Values estimated by a neural network for materials that may not exist (not first-principles results):

With ML-r2SCAN+rVV10 with HSE06 band edges, we obtain for monoclinic Y2Si2O7 (110)/rhombohedral MoS2 (0001), coincidence cell 2 a valence band offset (Y2Si2O7 relative to MoS2) of -2.03 eV. Calculations on tetragonal BaTiO3 (110)/hexagonal SrCuAs (10-10) with ML-r2SCAN+rVV10 with HSE06 band edges yield a valence band offset (BaTiO3 relative to SrCuAs) of -3.57 eV. Calculations on R-3m GaGeTe(0001) on Cmcm KCuO2(110) with ML-r2SCAN+rVV10 with HSE06 band edges yield a valence band offset (GaGeTe relative to KCuO2) of 1.15 eV. Calculations on hexagonal CaP (10-10)/tetragonal MnF2 (101) with ML-r2SCAN+rVV10 with HSE06 band edges yield a valence band offset (CaP relative to MnF2) of 2.78 eV. Calculations on tetragonal ZnSiAs2 (110)/hexagonal WS2 (0001) with ML-r2SCAN+rVV10 with HSE06 band edges yield a valence band offset (ZnSiAs2 relative to WS2) of 0.01 eV. With ML-r2SCAN+rVV10 with HSE06 band edges, we obtain for cubic Sc4C3 (110)/cuprite Cu2O (110) a valence band offset (Sc4C3 relative to Cu2O) of 1.54 eV. With ML-r2SCAN+rVV10 with HSE06 band edges, we obtain for hexagonal Na3Sb (0001)/orthorhombic AlGaN2 (010) [wurtzite (10-10)], coincidence cell 4 a valence band offset (Na3Sb relative to AlGaN2) of 1.78 eV. Calculations on Pnma SnSe(100) on I-4 ZnIn2Te4(001), fit 2 with ML-r2SCAN+rVV10 with HSE06 band edges yield a valence band offset (SnSe relative to ZnIn2Te4) of 0.05 eV. Calculations on R-3c IrF3(0001) on Fm-3m Xe(110) with ML-r2SCAN+rVV10 with HSE06 band edges yield a valence band offset (IrF3 relative to Xe) of 1.70 eV. Calculations on cubic ZnS (110)/cubic CsPbCl3 (110) with ML-r2SCAN+rVV10 with HSE06 band edges yield a valence band offset (ZnS relative to CsPbCl3) of -0.66 eV. Calculations on rhombohedral CsICl2 (11-20)/antifluorite K2Te (110) with ML-r2SCAN+rVV10 with HSE06 band edges yield a valence band offset (CsICl2 relative to K2Te) of -1.56 eV. With ML-r2SCAN+rVV10 with HSE06 band edges, we obtain for half-Heusler NdPdBi (110)/orthorhombic Rb2PtS2 (001) (remark: 4f levels left out) a valence band offset (NdPdBi relative to Rb2PtS2) of 1.69 eV. With ML-r2SCAN+rVV10 with HSE06 band edges, we obtain for defect chalcopyrite ZnAl2Se4 (100)/orthorhombic antiperovskite Ba3GeO (010) a valence band offset (ZnAl2Se4 relative to Ba3GeO) of -2.38 eV. With ML-r2SCAN+rVV10 with HSE06 band edges, we obtain for cubic BaF2 (111)/hexagonal BeO (0001)B, coincidence cell 2 a valence band offset (BaF2 relative to BeO) of -1.78 eV. Calculations on cubic TiPtGe (110)/tetragonal Bi2OS2 (001), coincidence cell 2 with ML-r2SCAN+rVV10 with HSE06 band edges yield a valence band offset (TiPtGe relative to Bi2OS2) of 0.82 eV. With ML-r2SCAN+rVV10 with HSE06 band edges, we obtain for rock-salt LiF (100)/cubic FeSi (100) a valence band offset (LiF relative to FeSi) of -5.54 eV.